Estimates only: a machine-learned model predicted what each named method would give, and no value below is a calculation or measurement. Some random noise has been added.

As for an interstitial Sc atom paired with a vacant O site at nearest-neighbour distance in bixbyite In2O3, the association energy (energy released on pairing, with all species neutral) with ML-HSE06 comes out at -0.3 eV.
The ML-HSE06 neutral binding energy (referenced to the two isolated neutral defects, positive if pairing is favoured) for the nearest-neighbour configuration of substitutional As on the W site and the S vacancy in monolayer WS2 is 1.7 eV.
The ML-HSE06 binding energy (separated minus paired, all defects neutral) for the first-neighbour pair formed by one S atom in an interstitial position and As on the Be sublattice in wurtzite BeO is about 5.4 eV.
The table lists the ML-HSE06 neutral complex binding energy for ZnSe (F-43m) with the Sb_Zn substitutional defect sitting right next to one Sn atom in place of a host Zn atom as 1.36 eV.
What does ML-HSE06 give for the binding energy (separated minus paired, all defects neutral) of Au at an interstitial site and the Na-on-Si substitution in adjacent positions in the 4H-SiC lattice? 4.12 eV.
For one Zr atom in an interstitial position and a single Cr atom replacing Ge in adjacent positions in the rutile GeO2 lattice, we find the ML-HSE06 pair binding strength (energy by which the neutral pair lies below its separate neutral constituents) to be 3.6 eV.
Question: For the first-neighbour pair formed by Mn occupying one Ti site and a single Al interstitial in anatase TiO2 (remark: all defects neutral), what is the pairwise binding energy in ML-HSE06? Answer: 3.83 eV.
The binding energy (separated minus paired, all defects neutral) that ML-HSE06 assigns to cuprite Cu2O containing one Ni atom in an interstitial position and the Bi-on-O substitution as nearest neighbours is 1.8 eV.
[ML-HSE06] The neutral-pair binding energy (positive when the pair is more stable than its separate neutral parts) for In0.5Ga0.5As, with In and Ga in alternate (001) planes (the real alloy is mostly random) containing an interstitial Au atom and Ni on the Ga sublattice as nearest neighbours is about 0.7 eV.
Result for the Bi_La substitutional defect and the As_La substitutional defect in adjacent positions in the La2O3 lattice, ML-HSE06 level, neutral-pair binding energy (positive when the pair is more stable than its separate neutral parts): 0.97 eV.
According to ML-HSE06, the neutral-pair binding energy for the 1NN complex of an interstitial Al atom with one Zn atom in place of a host N atom in orthorhombic Si2N2O equals 2.8 eV.
Applied to substitutional Se on the O site immediately neighbouring the Pd_i defect in CeO2 (Fm-3m), ML-HSE06 gives the neutral complex binding energy as 0.7 eV.
Applied to the first-neighbour pair formed by one Si atom in place of a host O atom and a single H atom replacing O in α-Al2O3, ML-HSE06 gives the neutral complex binding energy as 0.56 eV.
The neutral-pair binding energy (positive when the pair is more stable than its separate neutral parts) obtained with ML-HSE06 for the Cu_Ge substitutional defect and the Sc interstitial side by side in GeO2 (P42/mnm) is 5.8 eV.
For the neutral-pair binding energy of the nearest-neighbour configuration of one C atom in place of a host O atom and one Se atom in place of a host O atom in monoclinic ZrO2, ML-HSE06 yields 1.30 eV.
